Estimated by a model fitted to DFT

- hexagonal Ru (10-10)/cubic ZnS (100): ML-estimated r2SCAN+rVV10 (remark: this method failed a lab check: work of separation) work per unit area to separate the interface into two free surfaces 2.5 J m⁻²